Machine-learning estimates, not calculations

Crystal; Theory; Work per unit area to separate the interface into two free surfaces [J m-2]
cubic MgRh2O4(100) covered by cubic TiNiSn(100); estimated r²SCAN+rVV10; 4.33
cubic CoSi2(111) covered by cubic ZrN(100); estimated r²SCAN+rVV10; 2.41
orthorhombic ZrPtGe(001) covered by hexagonal Hf(10-11); estimated r²SCAN+rVV10; 4.25
NaCl-type ThSe(100) covered by tetragonal Ti5Te4(110); estimated r²SCAN+rVV10; 0.69